Estimates, from a fitted model

Columns: ML-estimated band gap [eV]; ML-estimated high-frequency permittivity; ML-estimated room-temperature thermal conductivity [W/(m K)]; ML-estimated highest phonon frequency [cm-1]
GdBiS2O9 | 4.80 3.52 1.6 1181
ZnSn0.4Si0.6P2 | 1.93 9.4 12 475
Ba4 Bi3 Cl1 S8 | 1.43 7.2 0.59 297
Ca$_2$Fe$_{0.9}$Ga$_{0.1}$OsO$_6$ | 1.23 6.2 3.8 741
Na2Cr4SnHgS10 | 1.28 7.2 1.2 397
P4/nmm CsRbS | 3.27 3.47 0.72 171
Al9 Ca9 Mg1 N17 Si1 | 3.89 4.57 4.0 897
Cu1 Hg1 S2 | 0.94 10.6 1.7 322
As3 Gd1 O9 | 4.81 3.23 3.5 963
Ag2 Se4 Sn1 Sr1 | 1.23 7.5 0.49 236
CaHCl$_{0.98}$Br$_{0.02}$ | 4.89 3.55 2.8 867
Li$_3$Ge$_{1.15}$Bi$_{0.85}$ | 0.47 14.3 1.6 399
La0.5Eu0.5OErS2 | 1.70 6.0 1.6 469
Ba1.8Ca1.2In2P4 | 1.20 9.2 1.6 320
K2YBr2ClO7 | 5.71 2.67 1.0 927
Nd2 Ni1 O6 | 1.16 6.2 2.9 692
TiSiS4 | 1.55 7.2 2.3 588
Ba2B5H3O11 | 6.21 2.75 2.0 2616
Pm-3m SrTi0.52Hf0.48O3 | 3.44 4.59 6.2 764
Bi3 Gd5 O12 | 3.16 4.75 1.6 653
CsSn$_{0.08}$Eu$_{0.92}$S$_2$ | 1.85 4.87 1.3 293
Fe$_{1.38}$Cu$_{1.62}$SnSe$_4$ | 1.03 11.7 2.1 249
Ag1 O1 Pr1 S1 (P4/nmm, no. 129) | 2.47 6.2 1.7 452
Ba3 N6 W2 | 1.86 6.2 3.2 932
B3 Rb1 S7 Si1 | 3.46 4.40 2.3 881
Zn$_{0.97}$Ga$_{0.05}$P$_{0.03}$Se$_{0.95}$ | 2.48 6.2 5.9 271
Hg1 La2 O3 Se1 | 2.28 5.6 1.9 525
In1 Nd1 S3 | 1.64 7.6 1.1 336
Cs3Eu2Br9 | 2.44 3.21 0.70 181
Na$_2$ZnGe$_2$Te$_{5.7}$S$_{0.3}$ | 1.09 7.8 0.64 310
Ca2In0.04Sc0.96SbO6 | 3.79 3.79 4.2 755
Co1 F12 Ga2 Pd1 | 2.64 2.58 3.0 640